| Formula | Space group | Theory | Lowest plasma frequency ω_p [eV] |
|---|---|---|---|
| Pd3Al | I4/mmm, No. 139 | ML-r2SCAN | 3.99 |
| GeBi3 | R-3m | ML-r2SCAN+rVV10 | 4.49 |
| Be3Ni2Co | P-3m1, No. 164 | ML-r2SCAN | 4.47 |
| InAu6Sc | Cmc21, No. 36 | ML-r2SCAN | 3.98 |
| Ir2TiIn | P4/mmm | ML-r2SCAN | 3.34 |
| InRhSm | P-62m, No. 189 | ML-r2SCAN | 2.74 |
| ThMn2Si2 | I4/mmm | ML-r2SCAN | 2.00 |
| ZnAu6Mn | P6/mmm, No. 191 | ML-r2SCAN | 5.67 |